These calculated values have been blurred a little, so none is exact

Task: estimate the approximate hybrid DFT (HSE06) result for the La–vacancy pair moving on the B sublattice in zinc-blende BN (space group F-43m) (-3 charge state).
Answer: migration energy (Em) for three-dimensional transport 4.82 eV

Q: What does approximate hybrid DFT (HSE06) give for a vacancy–F defect pair (V_{Al}–F_{O}) in theta-Al2O3 (space group C2/m)?
A: The (1-/0) acceptor level above the valence band is 1 eV.

Task: estimate the approximate DFT (r2SCAN) result for Sb_{i} diffusion in zircon-type ZrSiO4 (space group I41/amd) (+3 charge state).
Answer: barrier to migration in the [0 0 1] direction 1.69 eV

Task: estimate the approximate DFT (r2SCAN) result for Ni migration by the interstitial mechanism in TiO2 (space group I41/amd) (anatase, charge +2, unpaired electrons: 2).
Answer: migration energy (Em) for three-dimensional transport 0.45 eV

Q: What does approximate hybrid DFT (HSE06) give for a F–Mg defect pair (F_{i}–Mg_{Hf}) in monoclinic HfO2 (space group P21/c) (remark: Mg_Hf–F_i(-1) can rearrange into a lower defect; Mg_Hf–F_i can rearrange into a lower defect; the host may rearrange around F_i(0); F_i can rearrange into a lower defect)?
A: The Eb (neutral pair from neutral constituents, positive if bound) is 0.42 eV.

Task: estimate the approximate DFT (r2SCAN) result for Se migration by the vacancy mechanism in InP (space group F-43m) (zinc-blende, on P's site, paired with a vacancy of P, charge +2) (remark: The guest and the vacancy have formal charges of one sign, so they may repel, and be kept together only by the definition).
Answer: migration energy (Em) for three-dimensional transport 2.05 eV

Q: What does approximate hybrid DFT (HSE06) give for a Si–N defect pair (Si_{Hf}–N_{O}) in HfZrO4 (space group Pc) (alloy with ordered site occupancy)?
A: The Eb (N_{O}^1- + Si_{Hf}^0 -> (N_{O}–Si_{Hf})^1-, positive if bound) is 0.91 eV.

Q: What does approximate hybrid DFT (HSE06) give for a Ca–Al defect pair (Ca_{Ga}–Al_{Ga}) in α-GaN?
A: The (1-/0) acceptor level above the valence band is 0.33 eV.

Task: estimate the approximate hybrid DFT (HSE06) result for a Zn–Ga defect pair (Zn_{Ga}–Ga_{Sb}) in cubic GaSb (remark: Ga_Sb(0) may not be converged).
Answer: Eb (Ga_{Sb}^0 + Zn_{Ga}^1- -> (Ga_{Sb}–Zn_{Ga})^1-, positive if bound) 0.24 eV

Q: What does approximate hybrid DFT (HSE06) give for a substitutional Ag dopant in diamond cubic Si (space group Fd-3m) (remark: at or just beyond a band edge in HSE06)?
A: The (1+/2+) double donor level above the valence band is 0.33 eV.

Q: What does approximate hybrid DFT (HSE06) give for a N–F defect pair (N_{O}–F_{O}) in wurtzite ZnO (space group P63mc)?
A: The Eb (F_{O}^1+ + N_{O}^0 -> (F_{O}–N_{O})^1+, positive if bound) is -0.61 eV.

Task: estimate the approximate hybrid DFT (HSE06) result for a vacancy–Li defect pair (V_{Zn}–Li_{Zn}) in InGaZnO4 (space group P2/m) (alloy with ordered site occupancy) (remark: the host may rearrange around Li_Zn–v_Zn(0); the host may rearrange around v_Zn(+1); a lower state of v_Zn(+1) may be missing).
Answer: Eb (EF at the VBM, positive if bound) -0.17 eV

Task: estimate the approximate hybrid DFT (HSE06) result for Ga on In's site next to Hf on In's site in bixbyite In2O3 (space group Ia-3).
Answer: Eb (EF at midgap, positive if bound) -0.05 eV

Task: estimate the approximate hybrid DFT (HSE06) result for a Li–N defect pair (Li_{i}–N_{As}) in zinc-blende GaAs (remark: the host may rearrange around N_As–Li_i(-1)).
Answer: Eb (N_{As}^0 + Li_{i}^1+ + 2 e⁻ -> (N_{As}–Li_{i})^1-, positive if bound) -0.25 eV

Q: What does approximate hybrid DFT (HSE06) give for Si on La's site next to interstitial O in hexagonal La2O3 (space group P-3m1)?
A: The Eb (neutral pair from neutral constituents, positive if bound) is 2.96 eV.

Task: estimate the approximate hybrid DFT (HSE06) result for a H–vacancy defect pair (H_{i}–V_{O}) in tetragonal SrTiO3 (space group I4/mcm) (remark: sensitive to the host's soft mode; the perfect host can distort, which the reference lacks; the atom fills the vacancy).
Answer: (1+/3+) transition level above the valence band 2.16 eV

Task: estimate the approximate DFT (r2SCAN) result for O_{i} diffusion in 4H-SiC (space group P63mc) (neutral).
Answer: migration energy barrier Em parallel to the (0 0 1) plane 3.15 eV

Q: What does approximate hybrid DFT (HSE06) give for a Mg–Mg defect pair (Mg_{Ga}–Mg_{Ga}) in beta-Ga2O3 (space group C2/m)?
A: The Eb (Mg_{Ga}^1- + Mg_{Ga}^1- -> (Mg_{Ga}–Mg_{Ga})^2-, positive if bound) is -0.07 eV.

Q: What does approximate hybrid DFT (HSE06) give for Ru_{i} diffusion in rutile GeO2 (space group P42/mnm) (+2 charge state)?
A: The barrier to migration in the [1 0 0] direction is 2.62 eV.

Q: What does approximate DFT (r2SCAN) give for the C–vacancy pair moving on the O sublattice in wurtzite BeO (space group P63mc) (neutral)?
A: The migration energy barrier Em parallel to the (0 0 1) plane is 2.81 eV.

Task: estimate the approximate hybrid DFT (HSE06) result for Si on Al's site next to a vacancy of Al in zinc-blende AlAs (space group F-43m) (remark: Si_Al–v_Al can rearrange into a lower defect; v_Al can rearrange into a lower defect).
Answer: Eb (neutral pair from neutral constituents, positive if bound) 1.9 eV

Q: What does approximate hybrid DFT (HSE06) give for Mg on Al's site next to interstitial H in rhombohedral LaAlO3 (space group R-3c)?
A: The (1+/2+) double donor level above the valence band is 0.17 eV.

Q: What does approximate hybrid DFT (HSE06) give for a vacancy–N defect pair (V_{O}–N_{O}) in cubic Y2O3?
A: The (0/1+) donor level above the valence band is 3.44 eV.

Q: What does approximate DFT (r2SCAN) give for P_{i} diffusion in β-Si3N4 (space group P63/m) (-1 charge state)?
A: The barrier to migration in the [0 0 1] direction is 0.56 eV.